Within ML-DFT-PBEsol, ZrCu2Sb2 (P21/m) is found to have a calculated density of 8.03 g cm⁻³. Within ML-DFT-r2SCAN, LaTi2SiN2 (P63/mmc) is found to have an ε2^inter(5 eV) of 8.24. Within ML-r2SCAN+rVV10, Mn4TaLiS10 (P63/m, hexagonal) is found to have a charge-current spin polarization Pj of 98 %. Within ML-DFT-r2SCAN, Ru3IrFeTa8La2 (C2/m, monoclinic) is found to have an unscreened intraband plasma energy of 2.81 eV. a Cu(001) coating on Ta3N5(011) was studied in ML-r2SCAN+rVV10 (remark: this method failed a lab check), where its contact angle (CA) equals 103 °. Mo3B2(201)/Ga2AsP(112) [zincblende (110)] was studied in ML-r2SCAN+rVV10, where its minimum distance across the interface d_min equals 2.10 angstrom. In4ZnPd (P4/mmm, tetragonal) was studied in ML-DFT-r2SCAN, where its ε2^inter(2 eV) equals 25.1. Within ML-r2SCAN+rVV10, C9H10ClP3Se (P-1) is found to have an electron effective mass for density of states calculations of 4.3 m_e. FeSb2Se4 (P-42m, tetragonal) (at a temperature of 300 K) was studied in ML-DFT-r2SCAN, where its four-phonon percentage of the total scattering rate of heat-carrying phonons equals 9.0. Within ML-DFT-r2SCAN, Ag6Ca2P5 (I4/mmm, tetragonal) is found to have a longitudinal speed of sound of 4.52 km/s. NiMoAs2 (Pmn21, orthorhombic) was studied in ML-DFT-r2SCAN, where its θ_Debye equals 427 K. AgNaF4 (C2/c, monoclinic) was studied in ML-r2SCAN shifted to the HSE06 gap, where its theoretical maximum power conversion efficiency of a 0.5 μm thick solar cell from direct absorption equals 0.8 %.